These calculated values have been blurred a little, so none is exact

According to approximate HSE06, a complex of a B-for-Ge substitution and a Ga-for-Si substitution in zinc-blende SiGe (ordered alloy) has a pairing energy (E<sub>F</sub> = E<sub>v</sub> + E<sub>g</sub>/2, positive = bound) of -0.15 eV.
According to approximate HSE06, a complex of a Mg-for-Al substitution and an Al monovacancy in wurtzite aluminium nitride (remark: Mg_Al–v_Al(-4) may not be converged; Mg_Al–v_Al can rearrange into a lower defect; v_Al can rearrange into a lower defect) has a pairing energy (Mg<sub>Al</sub>′ + V<sub>Al</sub>′′′ → (Mg<sub>Al</sub>-V<sub>Al</sub>)′′′′, positive = bound) of -1.33 eV.
At the approximate r²SCAN level, Ar migration by the interstitial mechanism in GeO2 (P42/mnm) (rutile, charge 0) shows an energy barrier for migration along [0 0 1] of 0.37 eV.
At the approximate HSE06 level, a complex of a Ca monovacancy and a native F interstitial in cubic calcium difluoride (CaF<sub>2</sub>) (Fm-3m, No. 225) (remark: v_Ca–F_i(-3) may not be converged) shows a pairing energy (E<sub>F</sub> = E<sub>v</sub> + E<sub>g</sub>/2, positive = bound) of -0.68 eV.
According to approximate r²SCAN, Zn migration by the interstitial mechanism in YOF (R-3m) (rhombohedral, charge 0) has a migration barrier within the (0 0 1) plane of 0.18 eV.
According to approximate HSE06, a complex of a B-on-N antisite defect and a Si-for-B substitution in h-boron nitride has a pairing energy (B<sub>N</sub>′ + Si<sub>B</sub><sup>•</sup> → (B<sub>N</sub>-Si<sub>B</sub>)<sup>×</sup>, positive = bound) of 1.92 eV.
At the approximate HSE06 level, a complex of a Fe-for-Ga substitution and a Ge-for-Ga substitution in wurtzite gallium mononitride (P6<sub>3</sub>mc, No. 186) shows a (0/+1) thermodynamic transition level above the valence band edge of 2.64 eV.
According to approximate HSE06, a complex of an Y monovacancy and the H interstitial in C-type yttrium sesquioxide has a pairing energy (V<sub>Y</sub>′′′ + H<sub>i</sub><sup>•</sup> → (V<sub>Y</sub>-H<sub>i</sub>)′′, positive = bound) of 1.63 eV.
According to approximate HSE06, Si on Al's site next to a vacancy of La in rhombohedral LaAlO3 (R-3c) has a (−2/−1) thermodynamic transition level above the valence band edge of 0.92 eV.
At the approximate HSE06 level, a complex of a N-for-O substitution and a Nb-for-Hf substitution in monoclinic hafnium(IV) oxide shows a (−2/−1) thermodynamic transition level above the valence band edge of 4.33 eV.
At the approximate r²SCAN level, interstitial La diffusion in corundum aluminum(III) oxide (triply positive) (remark: r2SCAN's barrier changed by -0.49 eV from the smaller supercell to the larger, so it may not be converged in the cell's size; In r2SCAN a form with the displaced host atom further from the guest, or the host further rearranged, lies up to 0.6 eV below the lowest compact form) shows a three-dimensional migration energy of 4.78 eV.
At the approximate HSE06 level, Ge on Si's site next to S on O's site in alpha-quartz SiO2 (P3221) shows an acceptor ionization energy (−1/0) of 7.06 eV.
At the approximate r²SCAN level, interstitial As diffusion in wurtzite beryllium monoxide (singly negative) shows a three-dimensional migration energy of 0.75 eV.
According to approximate HSE06, Ti on Si's site next to interstitial O in 4H-SiC (P63mc) has a (−2/0) thermodynamic transition level above the valence band edge of 2.37 eV.
At the approximate HSE06 level, a complex of a C-for-O substitution and the H interstitial in monoclinic hafnium zirconate (HfZrO<sub>4</sub>) (Pc, No. 7) (ordered alloy) shows a pairing energy (n-type limit, E<sub>F</sub> = E<sub>c</sub>, positive = bound) of -0.21 eV.
According to approximate HSE06, a complex of a Si-for-Ga substitution and a Zn-on-Ga antisite defect in monoclinic indium gallium zinc oxide (InGaZnO<sub>4</sub>) (P2/m, No. 10) (ordered alloy) has a pairing energy (Si<sub>Ga</sub><sup>•</sup> + Zn<sub>Ga</sub>′ → (Si<sub>Ga</sub>-Zn<sub>Ga</sub>)<sup>×</sup>, positive = bound) of 0.84 eV.
At the approximate HSE06 level, Y on Hf's site next to interstitial H in HfSiO4 (I41/amd) shows a pairing energy (E<sub>F</sub> = E<sub>v</sub> + E<sub>g</sub>/2, positive = bound) of 0.65 eV.
According to approximate HSE06, a F-for-O substitution in m-zirconium(IV) oxide has a (0/+1) thermodynamic transition level above the valence band edge of 5.25 eV.
According to approximate r²SCAN, Hf migration by the interstitial mechanism in SnO2 (P42/mnm) (rutile, charge +4) has an energy barrier for migration along [0 0 1] of 1.64 eV.
According to approximate r²SCAN, diffusion of Ti-site Mn via Ti vacancies in hcp titanium has a migration barrier within the (0 0 1) plane of 1.47 eV.
At the approximate HSE06 level, a S monovacancy in 2H-tungsten(IV) sulfide shows an acceptor ionization energy (−1/0) of 1.33 eV.
According to approximate HSE06, a complex of a Hf-for-Si substitution and a Si-on-N antisite defect in β-trisilicon tetranitride (P6<sub>3</sub>/m, No. 176) (remark: some electrons of Hf_Si–Si_N(-3) may be the host's own; some electrons of Hf_Si(-2) may be the host's own) has a pairing energy (Hf<sub>Si</sub>′′ + Si<sub>N</sub>′ → (Hf<sub>Si</sub>-Si<sub>N</sub>)′′′, positive = bound) of -0.36 eV.
According to approximate HSE06, a complex of a substitutional B impurity and a substitutional Sn impurity in cubic carbon (C) (Fd-3m, No. 227) has a pairing energy (B<sub>C</sub>′ + Sn<sub>C</sub><sup>×</sup> + h⁺ → (B<sub>C</sub>-Sn<sub>C</sub>)<sup>×</sup>, positive = bound) of 1.61 eV.
According to approximate r²SCAN, diffusion of Al-site Zr via Al vacancies in zinc-blende aluminium arsenide (doubly negative) has a three-dimensional migration energy of 1.89 eV.